Estimated by a model fitted to DFT

monoclinic HfO2, La_Hf-Fe_i pair by surrogate HSE06 → binding energy (Fermi level at the host's own trapped hole's level) 0.32 eV
β-Si3N4, nearest-neighbor pair of a Te atom occupying a N site and Mg on the Si site by surrogate HSE06 → binding energy (positive if they attract) (Mg_Si(0) + Te_N(+1) → Mg_Si–Te_N(+1)) 3.36 eV
Ga2O3 [C2/m], Se migration by the vacancy mechanism, β-phase, on O's site, paired with a vacancy of O, charge +2 by estimated HSE06 → long-range migration barrier 2.36 eV
fluorite CaF2, complex of a single Se atom replacing F and Ge at a site normally held by Ca at nearest-neighbour separation by surrogate HSE06 (remark: shallow levels aren't counted) → ε(+2/+1) above the valence band maximum 2.72 eV
2H-AlN, nearest-neighbor pair of a Fe_i interstitial and an extra, interstitial Co atom by surrogate HSE06 (remark: shallow levels aren't counted) → CBM-referenced depth of ε(+3/+2) 4.47 eV
HfZrO4 [Pc], migration of interstitial As, ordered ferroelectric, charge +3 by ML-r2SCAN → diffusion barrier 1.98 eV
4H-SiC, Mg_C-O_i complex by surrogate HSE06 → binding energy (positive if they attract) (Mg_C(+2) + O_i(+1) → Mg_C–O_i(+3)) 1.96 eV
zinc-blende GaAs, Na_Ga-As_i complex by ML-HSE06 → binding energy evaluated at the valence band's top 1.58 eV
CdTe [F-43m], interstitial S diffusion, zinc-blende, charge +1 by ML-estimated r2SCAN → migration enthalpy 0.54 eV
ZrO2, B_i [-1], monoclinic by ML-estimated HSE06 → migration barrier 1.86 eV
sapphire (Al2O3), interstitial C next to interstitial F by estimated HSE06 → binding energy (positive if they attract) (Fermi level at the conduction band's bottom) 0 eV
zircon-type HfSiO4, Fe_i interstitial next to an extra, interstitial K atom by ML-estimated HSE06 (remark: shallow levels aren't counted) → ε(+3/+2) − E_V 2.31 eV
α-quartz SiO2 [P3221], Cd_Si-K_i pair by surrogate HSE06 → binding energy of the pair in charge state +1 1.09 eV
quartz-type GeO2, one Co atom in an interstitial position adjacent to the H interstitial by estimated HSE06 → binding energy (positive if they attract) (Co_i(+1) + H_i(+1) → Co_i–H_i(+2)) -0.54 eV
hexagonal La2O3, Mo at a La site paired with a Sc atom occupying a La site by ML-estimated HSE06 → binding energy (attraction positive) for Mo_La(+3) + Sc_La(0) → Mo_La–Sc_La(+3) 0.41 eV
wurtzite GaN [P63mc], Hf replacing a Ga atom next to substitutional Li on the Ga sublattice by ML-HSE06 → binding energy (positive if they attract) (Hf_Ga(+1) + Li_Ga(-1) → Hf_Ga–Li_Ga(0)) 0.75 eV
Si, Cu atom at an interstitial site in charge state +2, diamond-cubic by ML-estimated r2SCAN → kinetic barrier to long-range diffusion 0.34 eV
h-BN [P63/mmc], As_B substitutional defect and the Be_B substitutional defect side by side by estimated HSE06 → binding energy associated with As_B(+2) + Be_B(-1) → As_B–Be_B(+1) 2.02 eV
rhombohedral LaAlO3, nearest-neighbor pair of interstitial sodium and an Y_La substitution by surrogate HSE06 → binding energy at E_F = the valence band's top 0.06 eV
ZB InP, 1NN complex of La at a site normally held by In with the O-on-P substitution by ML-predicted HSE06 → binding energy of the neutral pair 0.73 eV
GaSb [F-43m], La migration by the interstitial mechanism, zinc-blende, charge +3 by surrogate r2SCAN → rate-limiting migration barrier 1.43 eV
cubic In2O3, Y atom occupying an In site beside N replacing an O atom by ML-predicted HSE06 → binding energy (positive if they attract) (Fermi level at mid-gap) 0.11 eV
ceria (CeO2) [Fm-3m], substitutional carbon on the cerium sublattice paired with phosphorus on the cerium site by ML-predicted HSE06 (remark: shallow levels aren't counted) → ε(+5/+4) − E_V 0.27 eV
wurtzite BeO [P63mc], Hf on Be's site next to Sb on Be's site by ML-HSE06 → stabilization energy of the pair in Hf_Be(+1) + Sb_Be(-1) → Hf_Be–Sb_Be(0) 2.11 eV